# Learned estimates of DFT results for real and hypothetical materials (not simulated directly)

Calculations on Ti4PtHf2Cu in P-6m2 with ML-r2SCAN yield a spectral reflectance R(λ) at 550 nm of 58 %.
With ML-r2SCAN, we obtain for ThBe2Nb3Si9 in P63/mmc a spectral reflectance R(λ) at 550 nm of 53 %.
With ML-r2SCAN, we obtain for Ag3RhCu in I41/a a spectral reflectance R(λ) at 550 nm of 60 %.
Calculations on LaCoBiAs in P4/nmm with ML-r2SCAN+rVV10 yield a spectral reflectance R(λ) at 550 nm of 44 %.
Calculations on SrAg2Al in Pnma with ML-r2SCAN yield a spectral reflectance R(λ) at 550 nm of 64 %.
Calculations on PtInSi in P4/nmm with ML-r2SCAN yield a spectral reflectance R(λ) at 550 nm of 43 %.
With ML-r2SCAN, we obtain for AuPb2Ga in R3m a spectral reflectance R(λ) at 550 nm of 74 %.
Calculations on La3Ni2Ag3IrRh8 in R3m with ML-r2SCAN yield a spectral reflectance R(λ) at 550 nm of 62 %.
Calculations on Sc2Ni3Zn in R-3m with ML-r2SCAN yield a spectral reflectance R(λ) at 550 nm of 60 %.
With ML-r2SCAN, we obtain for Co6Zn5In in P2/m a spectral reflectance R(λ) at 550 nm of 54 %.
Calculations on SrNi3Al in Cmme with ML-r2SCAN yield a spectral reflectance R(λ) at 550 nm of 57 %.
With ML-r2SCAN, we obtain for Y2Au2Al3 in C2/m a spectral reflectance R(λ) at 550 nm of 55 %.